Machine-learning estimates, not calculations

We ran ML-estimated r2SCAN+rVV10 on a film of Zr₅Ge₃(10-10) [P6₃/mcm] on RbHoO₂(10-11) [R-3m] (remark: this method failed a lab check: work of separation) and found that its work of separation is 1.45 J/m².

We ran ML-estimated r2SCAN+rVV10 on Pm-3m YPt3(111) on P63/mcm Nb5N6(0001) and found that its work of separation is 2.71 J/m².

We ran ML-estimated r2SCAN+rVV10 on a film of ScB₂(10-11) [P6/mmm] on Cu₃Au(110) [Pm-3m] and found that its work of separation is 3.23 J/m².

We ran ML-estimated r2SCAN+rVV10 on I41/amd Sn(100) on P63/mmc YCuO2(11-20) (remark: this method failed a lab check: work of separation) and found that its work of separation is 0.79 J/m².

When a film of RbErO₂(10-14) [R-3m] on La₂O₃(0001) [P-3m1] is calculated with ML-estimated r2SCAN+rVV10, the work of separation is 1 J/m².

We ran ML-estimated r2SCAN+rVV10 on Pm-3m Sc3InN(110) on F-43m BeSe(110) (remark: this method failed a lab check: work of separation) and found that its work of separation is 1.07 J/m².

We ran ML-estimated r2SCAN+rVV10 on a film of V₂MoO₈(010) [Cmm2] on NdNbO₄(010) [C2/c] and found that its work of separation is 1.44 J/m².

When a film of BaAg₂(011) [Imma] on CdZnTe₂(100) [P-4m2] [zincblende (110)] is calculated with ML-estimated r2SCAN+rVV10 (remark: this method failed a lab check: work of separation), the work of separation is 0.82 J/m².

When a film of Nb₃Ge(110) [Pm-3n] on Mo₃Ga(110) [Pm-3n] is calculated with ML-estimated r2SCAN+rVV10, the work of separation is 5.85 J/m².

When a film of Zr₅Ge₃(10-10) [P6₃/mcm] on YB₂(11-20) [P6/mmm] is calculated with ML-estimated r2SCAN+rVV10, the work of separation is 3.27 J/m².

We ran ML-estimated r2SCAN+rVV10 on Pt₃Sn(111)/Al-terminated Nb₂AlC(0001) (211 MAX structure) (remark: this method has passed no lab check, and failed one on pairs that react) and found that its work of separation is 3.96 J/m².

When a film of W₅Si₃(100) [I4/mcm] on BaCl₂(100) [Pnma] is calculated with ML-estimated r2SCAN+rVV10 (remark: this method failed a lab check: work of separation), the work of separation is 0.78 J/m².